Estimated by a model fitted to DFT

{"formula": "4H-SiC", "case": "nearest-neighbour pair of the V_Si defect and substitutional P on the C site", "xc": "ML-HSE06", "defect-pair binding energy for P_C(+1) + v_Si(-3) → P_C–v_Si(-2) [eV]": 3.43}
{"formula": "zinc-blende InP", "sg": "F-43m", "case": "Ge on In's site next to Si on In's site", "xc": "surrogate HSE06", "binding energy of the complex formed via Ge_In(+1) + Si_In(+1) → Ge_In–Si_In(+2) [eV]": -0.34}
{"formula": "wurtzite BeO", "sg": "P63mc", "case": "C_Be-Fe_Be complex", "xc": "surrogate HSE06", "binding energy (positive if they attract) (between neutral defects) [eV]": 1.07}
{"formula": "β-Ga2O3", "case": "nearest-neighbour pair of one Ni atom in an interstitial position and one Be atom in place of a host Ga atom", "xc": "ML-predicted HSE06", "energy lowering upon pairing, Be_Ga(-1) + Ni_i(+2) → Be_Ga–Ni_i(+1) [eV]": 1.75}
{"formula": "h-BN", "case": "vacancy of B next to interstitial Na", "xc": "ML-HSE06", "binding energy evaluated at the conduction band's bottom [eV]": 5.29}
{"formula": "diamond cubic Si", "case": "nearest-neighbour pair of an interstitial Co atom and Cr at an interstitial site", "xc": "ML-HSE06", "pair binding energy for a Fermi level at the valence band's top [eV]": -0.09}
{"formula": "diamond (C)", "case": "Ge_C-V_C complex", "xc": "ML-HSE06", "complex binding energy for total charge +1 [eV]": 5.86}
{"formula": "zircon-type HfSiO4", "case": "one Ge atom in place of a host Si atom as a nearest neighbour of the Zn-on-Si substitution", "xc": "estimated HSE06", "binding energy (positive if they attract) (between neutral defects) [eV]": 0.15}